At the ML-DFT (r2SCAN) level, BeP (space group I4/mmm) shows a bulk modulus of 94 GPa.

According to an ML model of a dielectric-dependent hybrid+SOC, the La0.5Bi0.5Al0.25Sc0.75O3/LaAl0.5Sc0.5O3 heterojunction on a (001) LaGaO3 substrate (remark: this method failed a lab check) has an electron barrier from the first layer into the second of 1.77 eV.